Gd$_4$Zr$_3$O$_{12}$ (#2) was studied in ML-DFT-r2SCAN, where its predicted gap slope with log volume equals -0.78 eV.